ML-DFT (r2SCAN) gives RuPt3 (space group I4/mmm) a spectral extent of optical hyperbolicity of 0.00 eV.
ML-DFT (r2SCAN) gives Pd12GaAs3 (space group P4/mmm) a spectral extent of optical hyperbolicity of 0.00 eV.
ML-DFT (r2SCAN) gives Y2Rh3Zn (space group P4/mmm) a spectral extent of optical hyperbolicity of 0.00 eV.
ML-DFT (r2SCAN) gives Hf3Cu4Ta6 (space group I4/mmm) a spectral extent of optical hyperbolicity of 0.00 eV.
ML-DFT (r2SCAN) gives LuCuCo (space group P-62m) a spectral extent of optical hyperbolicity of 0.00 eV.
ML-DFT (r2SCAN) predicts that Ba2Ag4Sn3Ge (space group P-4m2) has a spectral extent of optical hyperbolicity of 0.00 eV.
ML-DFT (r2SCAN) gives YCu8Si7IrAu2 (space group Cmmm) a spectral extent of optical hyperbolicity of 0.00 eV.
ML-DFT (r2SCAN) predicts that Hf3Ta6Nb6AlZn11 (space group P-3m1) has a spectral extent of optical hyperbolicity of 0.00 eV.
ML-DFT (r2SCAN) gives Y3Cu8B6 (space group C2/m) a spectral extent of optical hyperbolicity of 0.00 eV.
ML-DFT (r2SCAN) predicts that La4Mg6Zn4Pd6Au5 (space group R3m) has a spectral extent of optical hyperbolicity of 0.00 eV.
ML-DFT (r2SCAN) gives Pd3Zr2Cu2 (space group R-3m) a spectral extent of optical hyperbolicity of 0.00 eV.
ML-DFT (r2SCAN) gives Mg4Ni2Si3 (space group C2/m) a spectral extent of optical hyperbolicity of 0.00 eV.
ML-DFT (r2SCAN) gives Mg3Ti2Pt2 (space group P4/m) a spectral extent of optical hyperbolicity of 0.00 eV.
ML-DFT (r2SCAN) predicts that Zn2Y (space group Cmcm) has a spectral extent of optical hyperbolicity of 0.00 eV.
ML-DFT (r2SCAN) predicts that Hf4Sn3Sb5 (space group P-4m2) has a spectral extent of optical hyperbolicity of 0.00 eV.
ML-DFT (r2SCAN) predicts that Ba3AgGa2 (space group Cmmm) has a spectral extent of optical hyperbolicity of 0.00 eV.